Surrogate-model predictions for known or invented materials (not simulated directly)

* non-crystalline (Ga2O3)0.42(In2O3)0.38(Al2O3)0.2: ML-r2SCAN+rVV10 (remark: a learned potential made the glass) density 5.53 g/cm³